Estimates, from a fitted model

For each compound: ML-estimated zero-frequency dielectric constant; ML-estimated linear thermal expansion coefficient [10⁻⁶ K⁻¹]; ML-estimated bulk modulus B [gigapascals]; ML-estimated volume per atom [Å³]
SeCl6 = 5.1, 36, 8.6, 28
Sc6Si3W2O21 = 17, 5.1, 184, 11.3
CaW0.95Mo0.05O4 = 11, 13, 83, 13.0
Mg4Al6O13 = 8, 7.1, 195, 9.3
Sr4Ca2Tl6WO18 = 22, 12, 126, 14.2
EuMn3Te4 = 16, 13, 31.8, 29
Nd4SiO8 = 17, 10, 139, 14.4
silver hydride = 17, 25, 55, 11.3
O15Se2Si3Sr3 = 8, 10, 92, 12.9
Ba6Nb3Fe2N11 = 20, 11, 89, 17.4
K2HgSe2O6 = 9, 30, 35.4, 16.7
YTeO3 = 13, 12, 89, 15.2
Cu0.007NbV0.006Bi0.85S0.15O4.022 = 53, 6.9, 88, 13.7
Ca2AlSbO6 = 16, 9, 177, 11.0
K0.96Li0.04MnF3 = 8, 17, 66, 14.6
BaRu(GeO3)3 = 9, 5.6, 84, 14.5